Surrogate-model predictions

Ni₂Si(100) with a Pd(111) overlayer was studied in estimated r2SCAN+rVV10 (remark: this method has passed no lab check, and failed one on pairs that react), where its ideal work of separation equals 3.97 J/m².
Within estimated r2SCAN+rVV10, the Co₂MnSn(100)/HoTl(100) interface is found to have an ideal work of separation of 3.77 J/m².